Estimates for ideal, clean interfaces

| Formula | Functional | Interface separation energy [J m-2] |
|---|---|---|
| film of MoN(10-10) (P63mc) on Pt(111) (Fm-3m) | ML-r2SCAN+rVV10 | 3.5 |